* amorphous As8Se73Te14S5: ML-r²SCAN+rVV10 (remark: a learned potential made the glass) formation energy E$_f$ 0.08 eV per atom
* amorphous B53Zr37Ba10 oxynitride with 48% N: ML-r²SCAN+rVV10 (remark: a learned potential made the glass) formation energy E$_f$ -2.15 eV per atom
* Zn$_{0.46}$Te$_{0.37}$Sn$_{0.17}$O$_{1.54}$ glass: ML-r²SCAN+rVV10 (remark: a learned potential made the glass) formation energy E$_f$ -1.49 eV per atom
* Bi$_{0.78}$Ta$_{0.22}$O$_{1.72}$ glass: ML-r²SCAN+rVV10 (remark: a learned potential made the glass) formation energy E$_f$ -1.82 eV per atom
* amorphous H47Se53: ML-r²SCAN+rVV10 (remark: a learned potential made the glass) formation energy E$_f$ -0.12 eV per atom
* Nb$_{0.8}$Ta$_{0.2}$O$_x$ glass: ML-r²SCAN+rVV10 (remark: a learned potential made the glass) formation energy E$_f$ -2.88 eV per atom
* amorphous Zr32Se68: ML-r²SCAN+rVV10 (remark: a learned potential made the glass) formation energy E$_f$ -1.26 eV per atom
* amorphous Ag22Te69Ge9: ML-r²SCAN+rVV10 (remark: a learned potential made the glass) formation energy E$_f$ 0.06 eV per atom
* amorphous Nb97Zr3 oxide: ML-r²SCAN+rVV10 (remark: a learned potential made the glass) formation energy E$_f$ -2.86 eV per atom
* Te$_{0.61}$Se$_{0.27}$Pb$_{0.12}$ glass: ML-r²SCAN+rVV10 (remark: a learned potential made the glass) formation energy E$_f$ 0.00 eV per atom
* amorphous Si77H23 at 1.624 g/cm³: ML-r²SCAN+rVV10 (remark: a learned potential made the glass) formation energy E$_f$ 0.29 eV per atom
* carbon-hydrogen glass (79 at.% C and 21 at.% H, mass density 2.508 g cm⁻³): ML-r²SCAN+rVV10 (remark: a learned potential made the glass) formation energy E$_f$ 0.42 eV per atom
* Al$_{0.56}$Y$_{0.27}$Si$_{0.17}$O$_{1.59}$ glass: ML-r²SCAN+rVV10 (remark: a learned potential made the glass) formation energy E$_f$ -3.36 eV per atom
* hafnium aluminum oxynitride glass (Al/(Hf+Al) = 0.23, N/(N+O) = 0.14): ML-r²SCAN+rVV10 (remark: a learned potential made the glass) formation energy E$_f$ -3.32 eV per atom
* B$_{0.64}$Ca$_{0.2}$Ta$_{0.16}$O$_{1.56}$ glass: ML-r²SCAN+rVV10 (remark: a learned potential made the glass) formation energy E$_f$ -2.80 eV per atom
* amorphous Au90Al10 oxide: ML-r²SCAN+rVV10 (remark: a learned potential made the glass) formation energy E$_f$ -0.79 eV per atom
* non-crystalline Ni$_{0.57}$Pt$_{0.29}$Ge$_{0.14}$: ML-r2SCAN (remark: a learned potential made the glass) formation energy E$_f$ -0.06 eV per atom
* amorphous 83.7SiO₂–11Ta₂O₅–5.2Y₂O₃ (mol%): ML-r²SCAN+rVV10 (remark: a learned potential made the glass) formation energy E$_f$ -3.04 eV per atom
* amorphous Zr39Co30Lu23Ti8 oxide: ML-r²SCAN+rVV10 (remark: a learned potential made the glass) formation energy E$_f$ -3.22 eV per atom
* non-crystalline Fe$_{0.66}$P$_{0.2}$Ga$_{0.14}$: ML-r2SCAN (remark: a learned potential made the glass) formation energy E$_f$ -0.11 eV per atom
* silicon aluminum oxynitride glass (Al/(Si+Al) = 0.1, N/(N+O) = 0.37): ML-r²SCAN+rVV10 (remark: a learned potential made the glass) formation energy E$_f$ -2.17 eV per atom
* amorphous Hf58Y25Al17 oxide: ML-r²SCAN+rVV10 (remark: a learned potential made the glass) formation energy E$_f$ -3.70 eV per atom
* amorphous Sb77B23 oxynitride with 19% N: ML-r²SCAN+rVV10 (remark: a learned potential made the glass) formation energy E$_f$ -1.48 eV per atom
* amorphous 69.5Al₂O₃–30.5PbO (mol%): ML-r²SCAN+rVV10 (remark: a learned potential made the glass) formation energy E$_f$ -2.93 eV per atom